| formula | space group | method | E_f [eV per atom] |
|---|---|---|---|
| Be₃Fe₆Co₂Si₃Ni₃ | C2 | ML-r2SCAN | -0.3 |